Machine-learning estimates, not calculations

cubic TmAu (111) covered by δ-TaNi<sub>3</sub> (100) / ML-estimated r2SCAN+rVV10 / work of separation 3.31 J/m^2
cubic RbI (110) covered by tetragonal FePt (100) / ML-estimated r2SCAN+rVV10 (remark: this method failed a lab check: work of separation) / work of separation 0.54 J/m^2
Fd-3m YIr2(100) on Fm-3m ZrO2(110) / ML-estimated r2SCAN+rVV10 (remark: this method failed a lab check: work of separation) / work of separation 2.2 J/m^2
P21/m MoTe2(001) on Fm-3m KH(110) / ML-estimated r2SCAN+rVV10 (remark: this method failed a lab check: work of separation) / work of separation 0.31 J/m^2
tetragonal CaMoO<sub>4</sub> (001) covered by tetragonal FePt (001) / ML-estimated r2SCAN+rVV10 (remark: this method failed a lab check: work of separation) / work of separation 1.65 J/m^2
rhombohedral MgCN<sub>2</sub> (01-12) covered by tetragonal VNi<sub>3</sub> (112) / ML-estimated r2SCAN+rVV10 (remark: this method failed a lab check: work of separation) / work of separation 1.17 J/m^2
hexagonal TaB<sub>2</sub> (10-12) covered by orthorhombic PdSi (011) / ML-estimated r2SCAN+rVV10 / work of separation 3 J/m^2
AlB2-type YbSi<sub>2</sub> (10-11) covered by TiSi<sub>2</sub> (111) (Fddd) / ML-estimated r2SCAN+rVV10 / work of separation 1.65 J/m^2
cubic Ca<sub>3</sub>BiN (110) covered by cubic VH<sub>2</sub> (110) / ML-estimated r2SCAN+rVV10 (remark: this method failed a lab check: work of separation) / work of separation 1.73 J/m^2
cubic GaAs (110) covered by cubic K<sub>2</sub>O (110) / ML-estimated r2SCAN+rVV10 / work of separation 0.9 J/m^2
tetragonal BaO<sub>2</sub> (001) covered by body-centered cubic Na (110) / ML-estimated r2SCAN+rVV10 (remark: this method failed a lab check: work of separation) / work of separation 0.54 J/m^2
Fm-3m Pb(100) on Pm-3m BaZrO3(110) / ML-estimated r2SCAN+rVV10 (remark: this method failed a lab check: work of separation) / work of separation 0.51 J/m^2
α-Tl (10-10) covered by hexagonal CrSb (10-10) / ML-estimated r2SCAN+rVV10 / work of separation 1 J/m^2
cubic K<sub>2</sub>Pt (111) covered by hexagonal GaS (0001) / ML-estimated r2SCAN+rVV10 / work of separation 0.29 J/m^2
Pd (001) deposited on MgWO<sub>4</sub> (010) / ML-estimated r2SCAN+rVV10 (remark: this method failed a lab check: a work of adhesion's change between two substrates) / work of separation 0.83 J/m^2
cubic HfO<sub>2</sub> (111) covered by hexagonal Tm (0001) / ML-estimated r2SCAN+rVV10 (remark: this method failed a lab check: work of separation) / work of separation 2.31 J/m^2
I4/mmm Ba4As2O(001) on Fm-3m RbCl(100) / ML-estimated r2SCAN+rVV10 / work of separation 0.33 J/m^2
P6/mmm YGa2(10-11) on P63mc InN(11-20) / ML-estimated r2SCAN+rVV10 (remark: this method failed a lab check: work of separation) / work of separation 1.87 J/m^2
pyroxene-type BiGaO<sub>3</sub> (010) covered by L12 ScRh<sub>3</sub> (111) / ML-estimated r2SCAN+rVV10 (remark: this method failed a lab check: work of separation) / work of separation 1.6 J/m^2
I-43d Cu15Si4(100) on I4/mcm Hf2Si(001) / ML-estimated r2SCAN+rVV10 / work of separation 4.22 J/m^2
full-Heusler Co<sub>2</sub>MnGe (110) covered by rhombohedral Ni<sub>3</sub>Se<sub>2</sub> (01-12) / ML-estimated r2SCAN+rVV10 / work of separation 2.41 J/m^2
P63/mmc Tm(10-10) on F-43m AlP(110) / ML-estimated r2SCAN+rVV10 (remark: this method failed a lab check: work of separation) / work of separation 2.43 J/m^2
F-43m BP(110) on R-3m TlSbTe2(0001) / ML-estimated r2SCAN+rVV10 / work of separation 0.51 J/m^2
cubic Cs2PtCl6(111) deposited on trigonal SrMg2N2(0001) / ML-estimated r2SCAN+rVV10 / work of separation 0.59 J/m^2
rhombohedral perovskite LaCuO<sub>3</sub> (01-12) covered by MgCu2-type NdPt<sub>2</sub> (100) / ML-estimated r2SCAN+rVV10 / work of separation 5.52 J/m^2
CsCl-type VTc (111) covered by CsCl-type TiRe (100) / ML-estimated r2SCAN+rVV10 / work of separation 6.07 J/m^2
orthorhombic TlAgTe (001) covered by tetragonal Ni<sub>3</sub>P (101) / ML-estimated r2SCAN+rVV10 (remark: this method failed a lab check: work of separation) / work of separation 1.63 J/m^2
rhombohedral Bi<sub>2</sub>Te<sub>3</sub> (0001) covered by L12 ThRh<sub>3</sub> (111) / ML-estimated r2SCAN+rVV10 (remark: this method failed a lab check: work of separation) / work of separation 1.8 J/m^2
La (001) deposited on HfGeO<sub>4</sub> (001) / ML-estimated r2SCAN+rVV10 (remark: this method failed a lab check: a work of adhesion's change between two substrates) / work of separation 2.9 J/m^2
cubic SrMg (100) covered by β-Co (111) / ML-estimated r2SCAN+rVV10 / work of separation 2.41 J/m^2
cubic CaSe (100) covered by hexagonal MgB<sub>2</sub> (10-11) / ML-estimated r2SCAN+rVV10 (remark: this method failed a lab check: work of separation) / work of separation 0.69 J/m^2
hexagonal CaP (10-10) covered by cubic TaN (100) / ML-estimated r2SCAN+rVV10 (remark: this method failed a lab check: work of separation) / work of separation 1.56 J/m^2